Estimates, from a fitted model

Table. ML-estimated formation enthalpy [eV atom⁻¹].
LaTe₄ is -0.98
SrF₅ is -2.09
V₀.₄₅Si₂.₅₅O₆ is -2.99
Hf₄N₃ is -1.70
Al₁₀MgGe₆C₂ is -0.14
HfCa₂S₄ is -2.15
La0.81Y0.19Cu2 is -0.20
Ca₄Br₆O is -2.54
GdS2 is -1.96
Ir₃Ba₅ is -0.20
CsClO₂F₂ is -1.13
Ag₅Ba₂P₃ is -0.51
Bi₄Sr is -0.40
Rb2Li11Gd6Cl31 is -2.38
Br₃Sn is -0.82
Rh₂Ni₃Ga₉In₄Ba₂ is -0.50